These calculated values have been blurred a little, so none is exact

A single Mg atom replacing Ga directly beside a single P vacancy in zinc-blende GaP was studied in approximate HSE06 (remark: v_P(-3) can rearrange into a lower defect; v_P can rearrange into a lower defect; a lower state of v_P(-3) may be missing), where its binding energy evaluated at the conduction band's bottom equals -0.05 eV.

Within approximate HSE06, the Mg_Ga-Mn_Ga pair in wurtzite GaN is found to have an association energy for Mg_Ga(-1) + Mn_Ga(+2) → Mg_Ga–Mn_Ga(+1) of 1.35 eV.

Within approximate HSE06, a complex of Mg substituting for Hf and a Si atom occupying a Hf site in Hf0.5Zr0.5O2 in hafnia's polar orthorhombic form, with Hf and Zr in alternate (001) planes is found to have a binding energy at E_F = mid-gap of 0.53 eV.

The nearest-neighbour pair of one Ge atom in place of a host Si atom and a single F atom replacing O in α-quartz SiO2 was studied in approximate HSE06, where its pair binding energy for a Fermi level at mid-gap equals -0.06 eV.

Within approximate HSE06, a complex of the N_O substitutional defect and F on the O sublattice at nearest-neighbour separation in β-Ga2O3 (remark: F_O–N_O(+4) may not be converged) is found to have a pair binding energy (F_O(+1) + N_O(+3) → F_O–N_O(+4)) of -0.91 eV.

Within approximate HSE06, a Mg_In substitution paired with Mo replacing an In atom in c-In2O3 is found to have a complex binding energy for total charge +1 of 0.92 eV.

As on Si's site next to Sb on Si's site in SiGe, ordered as zinc blende (the real alloy is random) was studied in approximate HSE06, where its E_B (neutral) equals -0.57 eV.

Within approximate HSE06, a N atom occupying a C site next to a V_C vacancy in 4H-SiC in P63mc is found to have a complex binding energy with E_F at mid-gap of 0.14 eV.